Approximate values from a learned model for possibly hypothetical materials (not simulated directly).

We ran ML-HSE06 on Na2CdSnTe4 [I-42m, #121] and found that its predicted band gap is 1.18 eV.
We ran ML-HSE06 on Be4SO7 [P6_3mc, #186] and found that its predicted band gap is 7.10 eV.
When LuDy3O6 [C2, #5] is calculated with ML-HSE06 (remark: 4f levels left out), the predicted band gap is 5.52 eV.
When YIn3 [Cmcm, #63] is calculated with ML-HSE06, the predicted band gap is 0.00 eV.
We ran ML-G0W0 with spin-orbit coupling on LiY2CuSe4 [R3m] and found that its predicted band gap is 2.09 eV.
We ran ML-HSE06 on Am2SnSe5 [Pbam, #55] and found that its predicted band gap is 0.00 eV.
We ran ML-HSE06 on SrPaMoO6 [P-31c] and found that its predicted band gap is 1.62 eV.
When Ba3In2Al3 [P1, #1] is calculated with ML-HSE06 with spin-orbit coupling, the predicted band gap is 0.00 eV.
When La2BiTh2O3CGe [Pm, #6] is calculated with ML-HSE06, the predicted band gap is 0.00 eV.
We ran ML-HSE06 on Ba2MgSbN [P4/mmm, #123] and found that its predicted band gap is 0.00 eV.
We ran ML-DD-r2SCANH with spin-orbit coupling on LiIn10AgSe16 [R3, #146] and found that its predicted band gap is 1.08 eV.
We ran ML-HSE06 on AgInGeS4 [I-4, #82] and found that its predicted band gap is 2.65 eV.